Learned estimates of DFT results for known or invented materials (not first-principles results).

formula; symmetry; theory; formation energy [eV per atom]
Mg3Ga3Se5S; P-62c, No. 190; ML-r2SCAN; -1.1
Al8Ga3Si4Ag3; P3m1; ML-optB86b-vdW; 0.0
AgCdSb; P-31m, No. 162; ML-r2SCAN; 0.0
Ni2AsTe2; P6_3/mmc, No. 194; ML-r²SCAN+rVV10; -0.3
Ti4Cr4Ga4CoIr3; Pmc2_1, No. 26; ML-r2SCAN; -0.5
NbNi3P3; P6_3/mmc, No. 194; ML-r²SCAN+rVV10; -0.6
Ti9Co2Sn3MoRh6; Pm, No. 6; ML-r2SCAN; -0.6
La6Fe2In; Immm, No. 71; ML-r2SCAN; 0.0